Properties predicted by machine learning for possibly hypothetical materials (not first-principles results):

1. interface between NbAl3 and InAs(110): ML-r2SCAN with HSE06 band edges (remark: this method failed a lab check) electron barrier -0.52 eV
2. MgAg on CdTe(001): ML-r2SCAN with HSE06 band edges (remark: this method failed a lab check) electron barrier 0.08 eV
3. interface between Sc5Sn3 and 6H-SiC(0001): ML-r2SCAN with HSE06 band edges (remark: this method failed a lab check) electron barrier 0.90 eV
4. interface between HfPd3 and 3C-SiC(100): ML-r2SCAN with HSE06 band edges (remark: this method failed a lab check) electron barrier 0.70 eV